ML estimates (not calculations).

Within ML-DFT (r2SCAN), a cobalt aluminide contact to zinc sulfide (001) is found to have an interface energy of 1.11 J/m².
a Zr$_{2}$Ga contact to germanium(100) was studied in ML-DFT (r2SCAN), where its interface energy equals -0.22 J/m².
Mg2Y on InGaAs2(110) was studied in ML-DFT (r2SCAN), where its interface energy equals -1.37 J/m².
NbPtSi on ZnTe(110) was studied in ML-DFT (r2SCAN), where its interface energy equals 1.35 J/m².
Y2In on CdSe(10-10) was studied in ML-DFT (r2SCAN), where its interface energy equals -2.10 J/m².
an Yb$_{3}$Ge$_{5}$ contact to β-Ga$_{2}$O$_{3}$($\bar{2}$01) was studied in ML-DFT (r2SCAN), where its interface energy equals -2.69 J/m².
a NbIr$_{3}$ contact to 3C-SiC(100) was studied in ML-DFT (r2SCAN), where its interface energy equals 1.87 J/m².
a trivanadium silicide contact to zinc oxide (000$\bar{1}$) was studied in ML-DFT (r2SCAN), where its interface energy equals -1.26 J/m².
Y3Si5 on AlP(110) was studied in ML-DFT (r2SCAN), where its interface energy equals 0.24 J/m².
Within ML-DFT (r2SCAN), a tungsten diphosphide contact to CdZnTe$_{2}$(001) is found to have an interface energy of 1.51 J/m².
a tungsten contact to H-terminated diamond(111) was studied in ML-DFT (r2SCAN), where its interface energy equals 2.65 J/m².
YPt3 on AlN(0001) was studied in ML-DFT (r2SCAN), where its interface energy equals 1.60 J/m².